README: all listed values are machine-learned estimates of what the stated method would give and should not be cited as calculations or measurements. Some random noise has been added.

Question: For P occupying one Te site directly beside the Zr adatom in monolayer MoTe2 (remark: all defects neutral), what is the defect-pair binding energy in estimated HSE06? Answer: about 1.4 eV.
Note on Ag(001) on RuB2(110) (ruthenium diboride structure) with 7.6e14 atoms/cm² of N between them (remark: this method has passed no lab check, and failed one on pairs that react): relaxed work of adhesion with estimated r2SCAN+rVV10 is 2.0 J/m2.
The short answer is that the estimated r2SCAN+rVV10 relaxed work of separation for an interface holding an amount of Al equivalent to 0.38 ML between Sn(100) and VC(001) (rock salt structure) (remark: this method has passed no lab check, and failed one on pairs that react) is 1.7 J/m2.
This section concerns an extra Cr atom between lattice sites added to the In4V complex in Ge (Fd-3m), whose interstitial trapping energy (energy before capture minus energy after, neutral charge states throughout) in estimated HSE06 is 2.1 eV.
Evaluating the solute segregation energy (energy with the dopant at its preferred interface site less that with it in the semiconductor) for the amorphous Ho0.7Si0.3O1.41N0.16/Ge(001) heterointerface hosting a single F interstitial (remark: an idealized interface; a learned potential made the glass) with estimated r2SCAN gives -2.39 eV.
Going by estimated r2SCAN+rVV10, the impurity-modified work of separation for Cu(111) bonded to RhSi(001) (FeSi structure) with 1.3e15 Zr atoms per square centimetre in between (remark: this method has passed no lab check, and failed one on pairs that react) should be 3.90 J/m2.
When Ir(111) deposited over an amount of O equivalent to 0.67 ML on Al-ended Ti3AlC2(0001) (312 MAX structure) (remark: this method has passed no lab check, and failed one on pairs that react) is treated with estimated r2SCAN+rVV10, the relaxed work of separation (impurity left on the energetically preferred surface) is about 3.3 J/m².
For the work of separation (relaxed, with the impurity staying on whichever surface gives the lower energy) for Nb(110) deposited over 1.0e15 O atoms per square centimetre on HfSi(210) (FeB structure) (remark: this method has passed no lab check, and failed one on pairs that react), the estimated r2SCAN+rVV10 value is 2.0 J/m².
Question: For V(110) on MgAl2O4(001) (spinel structure) with 3.1 atoms of Mg per square nanometre trapped beneath the film (remark: not checked against measurements), what is the interfacial work of separation (both surfaces relaxed, impurity retained by the one that binds it more strongly) in estimated r2SCAN? Answer: 0.90 J/m2.
System: a vacancy decorated with four Ga on adjacent substitutional sites in germanium; functional: estimated HSE06; total neutral-cluster binding energy: 2.2 eV.
The estimated HSE06 number for the defect-pair binding energy of a pair of adjacent defects in rutile GeO2 comprising the P_O substitutional defect and the Na interstitial (remark: all defects neutral) is 1.9 eV.
The estimated HSE06 prediction for the pairwise binding energy of the Nb_Cu substitutional defect directly beside the Au interstitial in Cu2O (Pn-3m) (remark: all defects neutral) is about 2.7 eV.
The estimated r2SCAN+rVV10 value of the impurity-modified work of separation for the interface between Bi(0001) and Mo2C(111) (ζ-Fe2N structure) containing Ti at 1/2 monolayer coverage (remark: this method has passed no lab check, and failed one on pairs that react) is 2.3 J/m².
In the estimated HSE06 description of Ru at a site normally held by W and an adsorbed Mo atom on neighbouring sites in monolayer WSe2 (remark: all defects neutral), the binding energy is 2.9 eV.
The binding energy (energy released when two neutral defects form a neutral pair) that estimated HSE06 assigns to a single As atom replacing Mo and one Ta atom adsorbed on the sheet on neighbouring sites in monolayer MoS2 is 2.89 eV.
Estimated pairing energy (isolated neutral defects minus neutral pair, positive if bound) for the first-neighbour pair formed by a single Ta interstitial and the O_i defect in LaAlO3 (R-3c) (estimated HSE06): 5.1 eV.
